Compound	Functional	Remark	Dens. [g/cm^3]
non-crystalline Si21.1La11.3Zr2.8O64.8	ML-r2SCAN+rVV10	a learned potential made the glass	4.06